Estimates, from a fitted model

For each compound: ML-estimated formation enthalpy per atom [eV/atom]; ML-estimated atomic volume [Å³/atom]; ML-estimated thermal conductivity [W/(m K)]; ML-estimated Debye temperature θ_D [kelvins]
In₂Ir₂O₇ (indium iridium oxide), -1.33 11.42 7.6 400
Pr₂NBr₃ (Pbcn), -2.13 27.1 1.21 190
FeIO (Pmmn), -1.05 20.9 4.43 210
BaCeBiAsO₇, -2.47 16.11 1.61 290
Cs10Tb3Ag3PbCl24, -2.10 32.6 0.313 150
SiW3C4, -0.06 10.79 26.3 450
SrRhO₂ (strontium rhodium oxide) (R-3m), -1.99 14.04 8.0 360
SnSO₅, -1.65 13.13 5.2 380